Values estimated by a neural network for real and hypothetical materials:

With ML-r2SCAN, we obtain for tetragonal SrLa4ON4 (I4/m, tetragonal) a predicted E_g of 0.68 eV.